## AlAs/InP0.6875As0.3125 heterojunction, strained to GaAs (110)
ML-HSE06 with spin–orbit coupling results
remark: this method failed a lab check
CBO (InAs0.3125P0.6875 − AlAs): -0.4 eV

## GaP0.75As0.25/Hg0.0625Mg0.9375S0.5625Se0.4375 heterojunction, strained to In0.1875Ga0.8125P (001)
ML-HSE06 with spin–orbit coupling results
remark: this method failed a lab check
CBO (Hg0.0625Mg0.9375S0.5625Se0.4375 − GaAs0.25P0.75): -0.2 eV

## ZnSe0.0625Te0.9375/ZnTe on InP(110)
ML-HSE06 with spin–orbit coupling results
remark: this method failed a lab check
CBO (ZnTe − ZnSe0.0625Te0.9375): 0.1 eV

## In0.25Ga0.75As0.75Sb0.25/GaSb0.625P0.375 heterojunction, strained to InAs (001)
ML-HSE06 with spin–orbit coupling results
remark: this method failed a lab check
CBO (GaP0.375Sb0.625 − In0.25Ga0.75As0.75Sb0.25): 0.5 eV